Task: estimate the ML-r²SCAN result for La₂Pt₃NiAs₄ (P4̄m2, tetragonal).
Answer: largest local spin moment inside an integration sphere 0.47 Bohr magnetons

Task: estimate the ML-r²SCAN+U result for MgMo5O10 (P21/m).
Answer: largest local spin moment inside an integration sphere 1.34 Bohr magnetons

Q: What does ML-r²SCAN+U give for Y₂Mn₉Bi₂Se₃O₂₄ (P2₁2₁2₁, orthorhombic)?
A: The largest local spin moment inside an integration sphere is 4.02 Bohr magnetons.

Task: estimate the ML-r²SCAN result for CoNi₂Pt₈ (C2/m, monoclinic).
Answer: largest local spin moment inside an integration sphere 2.33 Bohr magnetons

Task: estimate the ML-r²SCAN result for TiCoIrNi (F4̄3m, cubic).
Answer: largest local spin moment inside an integration sphere 1.75 Bohr magnetons

Task: estimate the ML-r²SCAN+U result for PbNiBr₆ (R3̄, rhombohedral).
Answer: largest local spin moment inside an integration sphere 1.70 Bohr magnetons

Task: estimate the ML-r²SCAN result for Ir₂ZrAl (Fmmm, orthorhombic).
Answer: largest local spin moment inside an integration sphere 0.29 Bohr magnetons

Task: estimate the ML-r²SCAN result for YbRu2P2 (I4/mmm).
Answer: largest local spin moment inside an integration sphere 0.32 Bohr magnetons

Q: What does ML-r²SCAN+U give for NiMn₄F₁₀ (P6₃, hexagonal)?
A: The largest local spin moment inside an integration sphere is 4.29 Bohr magnetons.

Task: estimate the ML-r²SCAN result for GdCr₂Si₂ (I4/mmm, tetragonal).
Answer: largest local spin moment inside an integration sphere 6.99 Bohr magnetons

Task: estimate the ML-r²SCAN result for Mn₅RhCo₆ (Immm, orthorhombic).
Answer: largest local spin moment inside an integration sphere 3.38 Bohr magnetons

Task: estimate the ML-r²SCAN result for V₂CoB₃ (Cmcm, orthorhombic).
Answer: largest local spin moment inside an integration sphere 0.82 Bohr magnetons

Task: estimate the ML-r²SCAN+rVV10 result for Cs₂Bi₂NpS₆ (P6₃/mmc, hexagonal).
Answer: largest local spin moment inside an integration sphere 2.88 Bohr magnetons

Task: estimate the ML-r²SCAN+U result for AgCoO₃ (R3̄, rhombohedral).
Answer: largest local spin moment inside an integration sphere 0.95 Bohr magnetons

Task: estimate the ML-r²SCAN result for Al₆Co₂Zn (Immm, orthorhombic).
Answer: largest local spin moment inside an integration sphere 0.51 Bohr magnetons

Task: estimate the ML-r²SCAN result for Nb₂MnCo₃ (P6₃/mmc, hexagonal).
Answer: largest local spin moment inside an integration sphere 2.73 Bohr magnetons